Machine-learning estimates, not calculations

Compound & Space group & System & Method & Remark & Result \\
\hline
alpha-quartz SiO2 & P3221 & N on O's site next to Te on O's site & ML-HSE & shallow levels aren't counted & (+3/+2) thermodynamic transition level above the valence band edge 0.28 eV \\
HfZrO4 & Pc & tantalum atom occupying a zirconium lattice site neighboring a beryllium atom occupying a zirconium lattice site (Ta_Zr–Be_Zr), an ordered alloy & estimated HSE & shallow levels aren't counted & (+3/+2) thermodynamic transition level above the valence band edge 0.33 eV \\
monoclinic HfO2 & P21/c & Te on O's site next to interstitial Cu & ML-predicted HSE & shallow levels aren't counted & (+2/+1) thermodynamic transition level above the valence band edge 2.25 eV \\